Estimated by a model fitted to DFT

germanium, Hf diffusing interstitially, doubly positive by ML-r2SCAN meta-GGA → migration barrier 1.46 eV